Neural-network predictions for known or invented materials (not calculations).

With ML-r2SCAN+rVV10, we obtain for a dilute Ir dopant in carbon in P6_3/mmc a heat of solution from its element of 5.61 eV. With ML-HSE06 hybrid DFT, we obtain for barium indium oxide in Pbam a predicted band gap of 2.22 eV. Calculations on YAgAu2 in Fm-3m with ML-r2SCAN meta-GGA yield a plasma frequency of 6.31 eV. Calculations on the Hf vacancy (VHf) in HfInN3Zn in R-3m with ML-r2SCAN with HSE06 band edges (remark: further charges may be stable) yield a transition level above valence band (+1/0) of 1.00 eV. Calculations on AcF6In in Fm-3m with ML-r2SCAN meta-GGA (remark: without LO-TO splitting) yield a highest zone-center phonon frequency of 557 cm⁻¹. Calculations on amorphous Si0.85Ca0.15OxNy (N/(N+O) = 0.74) with ML-r2SCAN meta-GGA (remark: a learned potential made the glass) yield a static dielectric constant of 9.0. With ML-r2SCAN+rVV10, we obtain for Ag2As2Na2Sr in C2 a predicted band gap of 0.44 eV. With ML-r2SCAN+rVV10, we obtain for Al4Zr5 in P6_3/mcm a bulk modulus of 109 GPa. With ML-r2SCAN meta-GGA, we obtain for Mg2Pd6Pt in P42/mnm a predicted band gap of 0.00 eV. Calculations on InK2NpO6 in Fm-3m with ML-r2SCAN meta-GGA yield a static dielectric constant of 15.8. Calculations on amorphous Zr0.88Mg0.12OxNy (N/(N+O) = 0.16) with ML-r2SCAN meta-GGA (remark: a learned potential made the glass) yield a static dielectric constant of 24.8. With ML-r2SCANh, we obtain for BeCrEr3S7 in P6_3 (remark: without LO-TO splitting) a highest zone-center phonon frequency of 554 cm⁻¹. Calculations on the TiN (100)–WSSe monolayer (Se side down) interface with ML-r2SCAN+rVV10 with HSE06 band edges (remark: this method failed a lab check) yield an electron barrier of 0.27 eV. With ML-r2SCAN with HSE06 band edges, we obtain for RuZn3/Ga2AsSb (001) (remark: this method failed a lab check) an electron barrier of 0.10 eV. With ML-r2SCAN meta-GGA, we obtain for a crystalline W3TaN4 electrode on HfSiO4 (remark: a learned potential made the glass; this method failed a lab check) an effective work function of 5.13 eV. With ML-r2SCAN meta-GGA, we obtain for La2Y4BiC2Se2 in I4/mmm a plasma frequency of 2.96 eV. Calculations on F vacancy in GaCl2F in P-1 with ML-DD-RSH-CAM (remark: further charges may be stable) yield a transition level above valence band (0/-1) of 5.49 eV. With ML-r2SCAN meta-GGA, we obtain for a dilute Sn dopant in beta-calcium metal a heat of solution from its element of -1.38 eV. With ML-r2SCAN+U+rVV10, we obtain for KO4ScSn in Pna2_1 a formation energy of -2.60 eV per atom. Calculations on amorphous Al0.57Nb0.43O1.93 with ML-r2SCAN+rVV10 (remark: a learned potential made the glass) yield a Young's modulus of 112 GPa. Calculations on the (111) Ga4S7Sr surface in Fmmm with ML-r2SCAN meta-GGA yield a surface energy of 0.44 J/m². With ML-r2SCAN meta-GGA, we obtain for the (110) GeH2Mg2Si surface in Imm2 a work function of 3.83 eV. With ML-r2SCAN+rVV10, we obtain for amorphous Ge40In7Te53 (remark: a learned potential made the glass) a Young's modulus of 28.4 GPa. Calculations on amorphous P0.72Ti0.15Y0.13O2.295 with ML-r2SCAN with HSE06's shift (remark: a learned potential made the glass; this method failed a lab check) yield a predicted Tauc gap of 4.32 eV.